Surrogate-model predictions

{"compound": "beta-Ga2O3", "space_group": "C2/m, No. 12", "system": "complex of substitutional N on the O site and antisite Ga on the O sublattice", "method": "ML-estimated HSE06", "E_bind (Ga_{O}³⁺ + N_{O}¹⁻ → (Ga_{O}–N_{O})²⁺, positive = bound) [eV]": 2.51}
{"compound": "α-quartz GeO2", "system": "complex of the Na interstitial and the Co interstitial", "method": "surrogate HSE06", "E_bind (Co_{i}²⁺ + Na_{i}¹⁺ → (Co_{i}–Na_{i})³⁺, positive = bound) [eV]": -1.12}
{"compound": "diamond cubic Si", "space_group": "Fd-3m, No. 227", "system": "complex of Zn at a substitutional site and Al at a substitutional site", "method": "surrogate HSE06", "E_bind (Al_{Si}¹⁻ + Zn_{Si}¹⁺ → (Al_{Si}–Zn_{Si})⁰, positive = bound) [eV]": 1.16}
{"compound": "2H-WSe2", "system": "complex of substitutional Zr on the W site and substitutional P on the Se site", "method": "surrogate HSE06", "E_bind (EF = Ev + Eg/2, positive = bound) [eV]": -0.6}
{"compound": "α-Al2O3", "space_group": "R-3c", "system": "Be on Al's site next to Si on Al's site", "method": "estimated HSE06", "E_bind (Be_{Al}¹⁻ + Si_{Al}¹⁻ → (Be_{Al}–Si_{Al})²⁻, positive = bound) [eV]": 0.02}
{"compound": "alpha-quartz SiO2", "system": "complex of substitutional S on the O site and substitutional Ba on the Si site", "method": "ML-estimated HSE06", "E_bind (neutral pair from neutral constituents, positive = bound) [eV]": 3.59}
{"compound": "hafnon (HfSiO4)", "system": "complex of the Na interstitial and substitutional B on the Si site", "method": "estimated HSE06", "E_bind (B_{Si}⁰ + Na_{i}¹⁺ → (B_{Si}–Na_{i})¹⁺, positive = bound) [eV]": 0.66}
{"compound": "zincblende CdTe", "space_group": "F-43m, No. 216", "system": "Ta–vacancy pair moving on the Cd sublattice, 1+ charge state", "method": "ML-estimated r2SCAN", "migration barrier [eV]": 1.52}
{"compound": "2H-WS2", "system": "complex of substitutional Sn on the W site and substitutional Nb on the W site", "method": "estimated HSE06", "remark": "shallow levels aren't counted", "E(1−/2−) - E_VBM [eV]": 0.7}
{"compound": "wurtzite AlN", "space_group": "P63mc, No. 186", "system": "interstitial Co (Co_{i}) diffusion, 3+ charge state", "method": "ML-estimated HSE06", "migration barrier [eV]": 2.89}
{"compound": "zincblende ZnS", "space_group": "F-43m, No. 216", "system": "complex of substitutional Ga on the Zn site and substitutional As on the S site", "method": "surrogate HSE06", "remark": "shallow levels aren't counted", "E(1+/0) - E_VBM [eV]": 0.33}
{"compound": "A-La2O3", "system": "complex of substitutional Ge on the La site and substitutional Ga on the La site", "method": "surrogate HSE06", "remark": "shallow levels aren't counted", "E(3−/5−) - E_VBM [eV]": 4.68}
{"compound": "3C-SiC", "space_group": "F-43m", "system": "vacancy of Si next to interstitial vanadium (V, which isn't a vacancy)", "method": "surrogate HSE06", "E_bind (V_{Si}⁰ + vanadium_{i}¹⁺ → (V_{Si}–vanadium_{i})¹⁺, positive = bound) [eV]": 4.18}
{"compound": "bixbyite In2O3", "space_group": "Ia-3, No. 206", "system": "interstitial Sb (Sb_{i}) diffusion, 1+ charge state", "method": "ML-predicted r2SCAN", "migration barrier [eV]": 1.12}
{"compound": "bixbyite Sc2O3", "space_group": "Ia-3, No. 206", "system": "Mo–vacancy pair moving on the Sc sublattice, neutral charge state", "method": "surrogate HSE06", "migration barrier [eV]": 3.33}
{"compound": "cubic diamond (C)", "system": "complex of Ge at a substitutional site and Ag at a substitutional site", "method": "ML-estimated HSE06", "E_bind (Ag_{C}³⁻ + Ge_{C}⁰ → (Ag_{C}–Ge_{C})³⁻, positive = bound) [eV]": -1.25}